Output of a DFT surrogate for possibly hypothetical materials (not calculations)

monolayer PtTe2 on Pd(100); ML-r2SCAN+rVV10; unrelaxed work of separation W_sep: 2.06 J m-2
SiO2/HfO2 (amorphous, oxide dipole layer with Mg/Hg = 75/25); ML-r2SCAN (remark: a learned potential made the glass; this method failed a lab check; the HfO2 is largely crystalline); ΔVt: -0.622 V
Ga2Mg2N4Sr (Cm, no. 8), (30-1) surface plane; ML-r2SCAN; E_surf: 1.41 J m-2
Cs3O3SeV (P2_1/m, no. 11); ML-r2SCAN; electronic contribution to the dielectric constant: 3.13
AsGeSSc (R3m, no. 160); ML-r2SCAN+rVV10; shear elastic modulus: 27.3 GPa
interface between K(110) and zircon-structured YVO4(100); ML-r2SCAN+rVV10 with HSE06 band edges; Schottky barrier Φ_n: 0.07 eV
SiGe(001)–Ca5Au2 interface; ML-r2SCAN with HSE06 band edges (remark: this method failed a lab check); Schottky barrier Φ_n: 0.35 eV
CaGe2Pt3 (Imma, no. 74); ML-r2SCAN; estimated bandgap energy: 0.00 eV